Estimates for ideal, clean interfaces

| compound | functional | remark | interfacial work of separation [J/m^2] |
|---|---|---|---|
| Ti2GaC(0001) with a Ti2C(111) overlayer | estimated r²SCAN+rVV10 | - | 5.34 |
| HfRu(110) with a Hf2Ge(211) overlayer | estimated r²SCAN+rVV10 | - | 3.96 |
| Pmmn Cu3Sn(021) on Pm-3m RbCaF3(100) | estimated r²SCAN+rVV10 | this method failed a lab check: work of separation | 0.5 |
| R-3m RbLuO2(10-14) on R-3m Th3N4(0001) | estimated r²SCAN+rVV10 | - | 0.96 |
| Pm-3m NdCd(111) on F-43m YNiBi(100) | estimated r²SCAN+rVV10 | this method failed a lab check: work of separation | 2.09 |
| IrF3(0001) with a TiAl(101) overlayer | estimated r²SCAN+rVV10 | this method failed a lab check: work of separation | 4.26 |
| P-3m1 La2O3(01-11) on Pna21 ZnGeN2(010) | estimated r²SCAN+rVV10 | - | 1.44 |
| Ag2O(100) with an YPtSb(110) overlayer | estimated r²SCAN+rVV10 | - | 2.86 |